Surrogate-model predictions

Compound; Symmetry; System; Method; Result
ZrO2; P42/nmc; interstitial Ga atom in the +1 charge state, tetragonal; ML-HSE06; migration enthalpy 1.56 eV
monoclinic HfO2; -; vacancy-mediated As_O (V_O partner) [-1]; ML-estimated HSE06; diffusion barrier 3.33 eV
Si; Fd-3m; W_Si-V_Si pair carrying total charge 0, diamond-cubic; ML-estimated r2SCAN; long-range migration barrier 2.19 eV
3C-SiC; -; 0 state of interstitial Cu atoms; ML-estimated r2SCAN; activation energy for migration 1.48 eV
TiO2; I41/amd; +2 state of Co_i, anatase; estimated HSE06; migration barrier 0.85 eV
LiTaO3; -; Ca atom at an interstitial site in the +2 charge state, rhombohedral; ML-HSE06; rate-limiting migration barrier 1.73 eV
GaSb; F-43m; interstitial Zr diffusion, zinc-blende, charge +2; ML-predicted r2SCAN; migration barrier 1.53 eV
bixbyite yttrium(III) oxide; -; vanadium interstitial migration, q = +5; surrogate DFT (r2SCAN); migration barrier 1.78 eV